Rough figures, taken from calculations and perturbed at random.

In the case of Ba3MgNb2O9(0001) with a CuSe2(010) overlayer (remark: this method failed a lab check: work of separation), the work of separation from approximate r²SCAN+rVV10 is about 0.2 J/m².
The short answer is that the approximate r²SCAN+rVV10 unrelaxed work of adhesion for 1L ZrS3 in contact with Ir(111) (remark: the sheet didn't stay whole) is 2.4 J/m².
Using approximate HSE06, we find that the binding energy of the complex (neutral defects, energy released on pairing) for In on Hf's site next to Sn on Hf's site in monoclinic HfO2 (P21/c) is about 0.01 eV.
Q: What is the approximate r²SCAN upper limit on E_mig for 3D diffusion for Si_i diffusion in θ-Al2O3 (+4 charge state) (remark: In r2SCAN a form with the displaced host atom further from the guest, or the host further rearranged, lies up to 0.2 eV below the lowest compact form)? A: 2.47 eV.
When a N–vacancy defect pair (N_O–V_In) in bixbyite In2O3 is treated with approximate HSE06, the binding energy of the complex (neutral defects, energy released on pairing) is 3.50 eV.
The upper limit on E_mig for 3D diffusion obtained with approximate r²SCAN for Be_i diffusion in rutile TiO2 (+2 charge state) is about 1.97 eV.
Within approximate HSE06, the (0 0 1) in-plane migration barrier for B_i diffusion in rhombohedral LaAlO3 (+3 charge state) comes to about 1.28 eV.
The approximate HSE06 prediction for the binding energy of the complex (neutral defects, energy released on pairing) of a C–vacancy defect pair (C_N–V_Al) in w-AlN (remark: C_N–v_Al(0) can rearrange into a lower defect; C_N–v_Al can rearrange into a lower defect; v_Al can rearrange into a lower defect) is about 2.4 eV.
The value we adopt for the approximate HSE06 binding energy of the complex (neutral defects, energy released on pairing) of a S–F defect pair (S_Si–F_i) in c-Si is 1.98 eV.
What does approximate r²SCAN+rVV10 with HSE06 band edges give for the conduction band offset of Ag2SeO4 with respect to RbHoS2 of Ag2SeO4(111)/RbHoS2(0001) (remark: 4f levels left out)? about -2.31 eV.
Going by approximate HSE06, the valence band offset of GaAs with respect to Ge for the GaAs/Ge(110) interface should be about -0.56 eV.
With the approximate HSE06 functional, the E_seg (relative to bulk GaAs) for substitutional Ge on the Al or Ga site at the AlAs/GaAs(001) heterointerface (1.56×10¹⁴ per cm²) works out to about -0.07 eV.
